# Output of a DFT surrogate (not calculations)

Calculations on amorphous Nb₂₆Se₃₅Sn₃₉ with ML-r2SCAN+rVV10 (remark: a learned potential made the glass) yield a Young's modulus E of 46 GPa.